Estimates for ideal, clean interfaces

P3121 IrGe4(10-11) on Cmcm BaPd(010) by ML-estimated r2SCAN+rVV10 => work of separation per unit area 1.8 J/m^2
F-43m ZnTe(110) on R-3 CaSnO3(01-12) by ML-estimated r2SCAN+rVV10 => work of separation per unit area 0.5 J/m^2
P63/mmc Sr(10-10) on R-3m CuGaO2(01-12) by ML-estimated r2SCAN+rVV10 (remark: this method failed a lab check: work of separation) => work of separation per unit area 1.7 J/m^2
tetragonal SrHCl (001) deposited on cubic AlSb (100) by ML-estimated r2SCAN+rVV10 => work of separation per unit area 0.2 J/m^2
Pnma Cr3C2(001) on Pnma HfSi(210) by ML-estimated r2SCAN+rVV10 => work of separation per unit area 3.7 J/m^2
delafossite PtCoO$_{2}$ (01-12) deposited on trigonal Ta$_{2}$C (01-11) by ML-estimated r2SCAN+rVV10 => work of separation per unit area 3.3 J/m^2
pyrite-type PdAs$_{2}$ (100) deposited on cubic Si (100) by ML-estimated r2SCAN+rVV10 (remark: this method failed a lab check: work of separation) => work of separation per unit area 1.8 J/m^2
antiperovskite Ti$_{3}$InN (111) deposited on rhombohedral Ba$_{3}$As$_{2}$O$_{8}$ (0001) by ML-estimated r2SCAN+rVV10 (remark: this method failed a lab check: work of separation) => work of separation per unit area 1 J/m^2
Fm-3m HoTe(100) on P4/nmm TaMoN(001) by ML-estimated r2SCAN+rVV10 => work of separation per unit area 1.4 J/m^2
fcc Rh (110) deposited on C49 ZrSi$_{2}$ (021) by ML-estimated r2SCAN+rVV10 => work of separation per unit area 4.8 J/m^2
monoclinic SrBi$_{2}$O$_{4}$ (100) deposited on cubic PbSe (110) by ML-estimated r2SCAN+rVV10 => work of separation per unit area 0.4 J/m^2
orthorhombic PtSi (011) deposited on rhombohedral RbLuO$_{2}$ (0001) by ML-estimated r2SCAN+rVV10 (remark: this method failed a lab check: work of separation) => work of separation per unit area 0.7 J/m^2